Ir₂PS₁₀ (P2₁2₁2, No. 18) by ML-r2SCAN+rVV10 => mean electron effective mass 2.61 electron masses
TaN (10-11) (P-62m) on a tetragonal HfSiO₄ (110) substrate by ML-r2SCAN+rVV10 with HSE06 band edges (remark: this method failed a lab check) => electron barrier 2.22 eV
(1 1 -1) HgBaO₂ surface (C2/m, No. 12), from the bulk band edges by ML-HSE06 => ionization potential 5.21 eV
BiTaFe4 (F-43m), (110) surface by ML-r2SCAN => work function 4.10 eV
Zn4Ru3Ni9 (P-6m2) by ML-r2SCAN => shear modulus 77 GPa
GaF2 (C2/c), (111) surface, from the bulk band edges by ML-r2SCAN => ionization potential 6.13 eV
ScCo₂SiSeN (Pmmn, No. 59) by ML-r2SCAN => shear modulus 61 GPa
stillwellite-type lanthanum borogermanate (P3₁21, No. 152) by ML-r2SCAN => formation energy -2.78 eV per atom
AlGaAs₂ (001)/CoSn₂ interface by ML-r2SCAN => interface energy 0.73 J/m²
Sr₃Sc₃MnSnP₃N (P4/nmm, No. 129) by ML-r2SCAN (remark: without LO-TO splitting) => highest zone-center phonon frequency 479 cm⁻¹
cubic MgTe₂ (100) covered by cubic CaSe (100) by ML-r2SCAN+rVV10 with HSE06 band edges => valence offset (film less substrate) -0.03 eV
Mg2SiO4 (Imma), As on Si's site by an ML model of the study of a defect (r2SCAN, against HSE06's band edges) (remark: further charges may be stable) => defect's formation energy in mid-gap, under the growth that favours it 1.41 eV
amorphous S₆₁Sb₂₆Si₇Te₆ by ML-r2SCAN+D3 (remark: a learned potential made the glass) => formation energy -0.25 eV/atom
(1 1 1) Y₂PtO surface (Fm-3m, No. 225) by ML-r2SCAN => work function 3.30 eV
amorphous Ca₀.₅₄P₀.₂₉B₀.₁₇OxNy (N/(N+O) = 0.27) by ML-r2SCAN with HSE06's shift (remark: a learned potential made the glass; this method failed a lab check) => predicted Tauc gap 5.17 eV
Nb₃SiAsO₁₂ (P2/m, No. 10) by ML-r2SCAN => formation energy -2.51 eV per atom
Ac₃Bi₄Se₃S₄ (R3m, No. 160) by ML-r2SCAN => shear modulus 14.1 GPa
SrAu₂GeSe₄ (I222, No. 23) by ML-r2SCAN and r2SCAN+rVV10 => static dielectric constant 14.9
WN on AlN(000-1) by ML-r2SCAN with HSE06 band edges (remark: this method failed a lab check) => electron barrier 2.77 eV
amorphous In₀.₆₂Hf₀.₂₇Ga₀.₁₁O₁.₆₃₅ by ML-r2SCAN (remark: a learned potential made the glass) => static dielectric constant 16.7
InₓGa₁₋ₓAs (x = 0.375)/AlAs₁₋ₓSbₓ (x = 0.5625) heterojunction, coherently strained to (110)-oriented InSb by ML-HSE06+SOC (remark: this method failed a lab check) => electron barrier from the first layer into the second 1.26 eV
SrCaNiWO₆ (Pc, No. 7) by ML-r2SCAN+U and HSE06 => electronic permittivity 4.31
CaPt5 (P6/mmm), (21-31) surface by ML-PBEsol => work function 4.84 eV
cubic Al (111) on a trigonal Se (10-10) substrate by ML-r2SCAN+rVV10 with HSE06 band edges (remark: this method failed a lab check) => electron barrier 1.05 eV
Mg₂Al₄TiGeN₈ (Pm, No. 6) by ML-r2SCAN => bulk modulus 183 GPa
a-SiO₂/(Al,V)Ox/a-HfO₂ (Al:V = 50:50 in the interlayer) by ML-r2SCAN (remark: a learned potential made the glass; this method failed a lab check; the HfO2 is largely crystalline) => threshold shift 0.029 V
(1 0 0) NaYAsH surface (P4/nmm, No. 129) by ML-r2SCAN+rVV10 => ionization potential 3.57 eV
amorphous Bi₀.₇₆Ta₀.₁₇W₀.₀₇O₁.₇₇₅ by ML-r2SCAN+rVV10 (remark: a learned potential made the glass) => density 8.36 g/cm³
CaCuAs (P6₃/mmc, No. 194), germanium-for-arsenic substitution by ML-HSE06 (remark: further charges may be stable) => transition level above valence band (0/-1) 0.00 eV
amorphous H₁₈K₆₅N₁₇ (2.078 g/cm3) by ML-r2SCAN+rVV10 (remark: a learned potential made the glass) => Young's modulus 23.7 GPa
Sn (tin) (R-3m, No. 166), isolated Bi impurity by ML-r2SCAN+rVV10 => heat of solution from its element 0.33 eV
amorphous La56Se37Y7 oxynitride with 6% N by ML-r2SCAN (remark: a learned potential made the glass) => formation energy -2.75 eV/atom